Approximate values: calculated results with some random noise added.

Applied to interstitial N (N_i) diffusion in garnet Y3Al5O12 (Ia-3d, -1 charge state), approximate HSE06 gives the migration barrier (along [1 1 -1]) as about 0.98 eV.
The value we adopt for the approximate r²SCAN migration barrier (in all three dimensions) of interstitial Br (Br_i) diffusion in corundum Al2O3 (R-3c, +1 charge state) is 2.09 eV.
[approximate r²SCAN] The migration barrier (in all three dimensions) for diffusion of the Ca_Ga-V_Ga complex in zinc-blende GaSb (F-43m, -4 charge state) (remark: The guest and the vacancy have formal charges of one sign, so they may repel, and be kept together only by the definition) is about 2.07 eV.
Note on Fe migration by the interstitial mechanism in TiO2 (P42/mnm, rutile, charge +3, unpaired electrons: 3) (remark: The test that the top is a first-order saddle didn't settle; If the spin changes on the way, to 5 unpaired electrons, the barrier in r2SCAN could be as low as 0.20 eV; In HSE06 the form with 5 unpaired electrons is 0.30 eV lower, and its own barrier is 0.24 eV): migration barrier (along [0 0 1]) with approximate HSE06 is 0.6 eV.
Within the approximate r²SCAN approximation, the migration barrier (in all three dimensions) for Zn migration by the interstitial mechanism in CdTe (F-43m, zinc-blende, charge +2) takes the value about 0.98 eV.
Q: What is the approximate r²SCAN migration barrier (along [0 1 0]) for interstitial He (He_i) diffusion in orthorhombic YF3 (Pnma, neutral)? A: about 0.83 eV.
Entry for diffusion of the Fe_Sc-V_Sc complex in bixbyite Sc2O3 (Ia-3, -3 charge state, unpaired electrons: 5): approximate r²SCAN migration barrier (in all three dimensions) = about 2.34 eV.
With the approximate r²SCAN functional, the migration barrier (in all three dimensions) for diffusion of the Li_Zn-V_Zn complex in zinc-blende ZnTe (F-43m, -3 charge state) (remark: The guest and the vacancy have formal charges of one sign, so they may repel, and be kept together only by the definition) works out to about 0.9 eV.
Q: What is the approximate HSE06 migration barrier (within the (0 0 1) plane) for As migration by the vacancy mechanism in BN (P63/mmc, hexagonal, on N's site, paired with a vacancy of N, charge +1)? A: about 5.38 eV.
Result for H migration by the interstitial mechanism in Co (P63/mmc, hcp), approximate r²SCAN level, migration barrier (in all three dimensions): about 0.22 eV.
Note that the approximate r²SCAN migration barrier (within the (0 0 1) plane) for interstitial C (C_i) diffusion in ordered zinc-blende In0.5Ga0.5As (P-4m2, neutral, unpaired electrons: 2) (remark: The search reached its limit of time before it had tried every likely hop, so a lower path is likelier than usual; In r2SCAN, with 0 unpaired electrons, a form that isn't compact lies up to 0.2 eV below the one that the barrier counts from; In r2SCAN, at the highest saddle, a mostly filled level lies 0.22 eV above the host's conduction edge, so with that method's gap the defect may not hold this charge there; In HSE06 the form with 0 unpaired electrons is 0.08 eV lower, and its own barrier is 0.68 eV) is 0.3 eV.
